Machine-learning estimates, not calculations

{"compound": "HfSiO4", "space_group": "I41/amd", "system": "Sc on Si's site next to Y on Hf's site", "method": "ML-predicted HSE06 hybrid DFT", "binding energy (positive if they attract) (Fermi level at mid-gap) [eV]": -0.4}
{"compound": "InGaZnO4", "space_group": "No. 10", "system": "Se–Be complex (Se(O)–Be(i)), an ordered alloy", "method": "surrogate HSE06 hybrid DFT", "binding energy (positive if they attract) (Fermi level at the valence band's top) [eV]": -1.38}
{"compound": "beta-Si3N4", "space_group": "P63/m", "system": "In on Si's site next to Mn on Si's site", "method": "estimated HSE06 hybrid DFT", "binding energy (positive if they attract) (Fermi level at the conduction band's bottom) [eV]": -1.15}
{"compound": "cubic GaAs", "system": "Mg–Mg complex (Mg(Ga)–Mg(Ga))", "method": "surrogate HSE06 hybrid DFT", "binding energy (positive if they attract) (between neutral defects) [eV]": -0.05}
{"compound": "zincite (ZnO)", "system": "P–Te complex (P(O)–Te(O))", "method": "ML-predicted HSE06 hybrid DFT", "binding energy (positive if they attract) (P_O(+1) + Te_O(0) → P_O–Te_O(+1)) [eV]": 0.93}
{"compound": "anatase TiO2", "space_group": "I41/amd", "system": "P on O's site next to Y on Ti's site", "method": "ML-predicted HSE06 hybrid DFT", "binding energy (positive if they attract) (P_O(+5) + Y_Ti(-1) → P_O–Y_Ti(+4)) [eV]": 0.59}
{"compound": "CuAu-I ordered In0.5Ga0.5As", "system": "Hf–Na complex (Hf(Ga)–Na(Ga)), an ordered alloy", "method": "surrogate HSE06 hybrid DFT", "binding energy (positive if they attract) (Hf_Ga(+1) + Na_Ga(-2) → Hf_Ga–Na_Ga(-1)) [eV]": 0.56}
{"compound": "2H-MoS2", "space_group": "No. 194", "system": "Nb–F complex (Nb(Mo)–F(i))", "method": "ML-predicted HSE06 hybrid DFT", "binding energy (positive if they attract) (Nb_Mo(-1) + F_i(-1) + h⁺ → Nb_Mo–F_i(-1)) [eV]": 0.02}
{"compound": "alpha-quartz SiO2", "space_group": "P3221", "system": "P on Si's site next to interstitial Li", "method": "ML-HSE06 hybrid DFT", "binding energy (positive if they attract) (Fermi level at mid-gap) [eV]": -1.33}
{"compound": "β-Ga2O3", "space_group": "C2/m", "system": "Te on O's site next to interstitial F", "method": "ML-estimated HSE06 hybrid DFT", "binding energy (positive if they attract) (between neutral defects) [eV]": 1.23}
{"compound": "rutile SnO2", "space_group": "No. 136", "system": "Ca–C complex (Ca(Sn)–C(i))", "method": "ML-estimated HSE06 hybrid DFT", "binding energy (positive if they attract) (Ca_Sn(-1) + C_i(+4) → Ca_Sn–C_i(+3)) [eV]": 3.45}
{"compound": "HfZrO4", "space_group": "Pc", "system": "Cu on Hf's site next to Ti on Hf's site, an ordered alloy", "method": "ML-predicted HSE06 hybrid DFT", "binding energy (positive if they attract) (Cu_Hf(-3) + Ti_Hf(-2) → Cu_Hf–Ti_Hf(-5)) [eV]": -0.64}
{"compound": "2H-WSe2", "system": "In–Re complex (In(W)–Re(W))", "method": "ML-predicted HSE06 hybrid DFT", "binding energy (positive if they attract) (between neutral defects) [eV]": 1.37}
{"compound": "α-Ge", "system": "Sn–Te complex (Sn(Ge)–Te(Ge))", "method": "ML-HSE06 hybrid DFT", "binding energy (positive if they attract) (between neutral defects) [eV]": 0.06}
{"compound": "ZnTe", "space_group": "No. 216", "system": "Li–Si complex (Li(Zn)–Si(Zn))", "method": "ML-estimated HSE06 hybrid DFT", "binding energy (positive if they attract) (Li_Zn(-1) + Si_Zn(+2) → Li_Zn–Si_Zn(+1)) [eV]": 0.71}
{"compound": "wurtzite GaN", "system": "Ge–Cu complex (Ge(Ga)–Cu(i))", "method": "estimated HSE06 hybrid DFT", "binding energy (positive if they attract) (Fermi level at mid-gap) [eV]": -0.41}
{"compound": "zinc blende GaP", "system": "substitutional S impurity at the P site complexed with interstitial vanadium", "method": "surrogate HSE06 hybrid DFT", "binding energy (positive if they attract) (S_P(+1) + vanadium_i(0) + e⁻ → S_P–vanadium_i(0)) [eV]": 0.49}
{"compound": "hexagonal La2O3", "system": "Cl–Sr complex (Cl(O)–Sr(La))", "method": "ML-predicted HSE06 hybrid DFT", "binding energy (positive if they attract) (Cl_O(+3) + Sr_La(-1) → Cl_O–Sr_La(+2)) [eV]": 0.76}
{"compound": "ZB InP", "system": "Ga–Ga complex (Ga(P)–Ga(P))", "method": "ML-HSE06 hybrid DFT", "binding energy (positive if they attract) (Ga_P(0) + Ga_P(0) → Ga_P–Ga_P(0)) [eV]": 0.85}
{"compound": "α-Al2O3", "system": "Si–Sn complex (Si(Al)–Sn(Al))", "method": "surrogate HSE06 hybrid DFT", "binding energy (positive if they attract) (Si_Al(+1) + Sn_Al(+1) → Si_Al–Sn_Al(+2)) [eV]": -0.4}
{"compound": "C", "space_group": "Fd-3m", "system": "Sn on C's site next to interstitial Cr", "method": "ML-estimated HSE06 hybrid DFT", "binding energy (positive if they attract) (Fermi level at the conduction band's bottom) [eV]": 1.52}
{"compound": "diamond cubic Si", "space_group": "No. 227", "system": "Fe–N complex (Fe(i)–N(i))", "method": "estimated HSE06 hybrid DFT", "binding energy (positive if they attract) (Fe_i(+1) + N_i(0) → Fe_i–N_i(+1)) [eV]": 1.27}
{"compound": "cuprite Cu2O", "system": "O–Sn complex (O(Cu)–Sn(Cu))", "method": "estimated HSE06 hybrid DFT", "binding energy (positive if they attract) (O_Cu(-1) + Sn_Cu(+1) → O_Cu–Sn_Cu(0)) [eV]": 1.16}
{"compound": "rock salt MgO", "system": "Sn–Ti complex (Sn(Mg)–Ti(Mg))", "method": "estimated HSE06 hybrid DFT", "binding energy (positive if they attract) (Sn_Mg(-1) + Ti_Mg(0) + e⁻ → Sn_Mg–Ti_Mg(-2)) [eV]": 0.49}
{"compound": "monoclinic HfO2", "space_group": "P21/c", "system": "In on Hf's site next to a vacancy of Hf", "method": "estimated HSE06 hybrid DFT", "binding energy (positive if they attract) (between neutral defects) [eV]": 0.8}
{"compound": "rhombohedral LaAlO3", "space_group": "R-3c", "system": "Nb on Al's site next to interstitial Fe", "method": "ML-estimated HSE06 hybrid DFT", "binding energy (positive if they attract) (between neutral defects) [eV]": 0.55}
{"compound": "bixbyite In2O3", "system": "Y–O complex (Y(In)–O(i))", "method": "ML-HSE06 hybrid DFT", "binding energy (positive if they attract) (Y_In(0) + O_i(+1) → Y_In–O_i(+1)) [eV]": 0.42}
{"compound": "BN", "space_group": "F-43m", "system": "Zn on B's site next to interstitial Mn", "method": "surrogate HSE06 hybrid DFT", "binding energy (positive if they attract) (Fermi level at the conduction band's bottom) [eV]": 0.31}
{"compound": "wurtzite AlN", "system": "Ca–Fe complex (Ca(Al)–Fe(Al))", "method": "surrogate HSE06 hybrid DFT", "binding energy (positive if they attract) (Fermi level at the valence band's top) [eV]": 0.03}
{"compound": "cubic Sc2O3", "space_group": "Ia-3", "system": "Zr on Sc's site next to interstitial Li", "method": "ML-estimated HSE06 hybrid DFT", "binding energy (positive if they attract) (Zr_Sc(-1) + Li_i(0) → Zr_Sc–Li_i(-1)) [eV]": 0.47}
{"compound": "α-quartz GeO2", "system": "C–Mg complex (C(O)–Mg(Ge))", "method": "ML-HSE06 hybrid DFT", "binding energy (positive if they attract) (Fermi level at the conduction band's bottom) [eV]": -2.31}
{"compound": "ZrSiO4", "space_group": "I41/amd", "system": "Ba on Si's site next to Y on Si's site", "method": "ML-estimated HSE06 hybrid DFT", "binding energy (positive if they attract) (between neutral defects) [eV]": -0.23}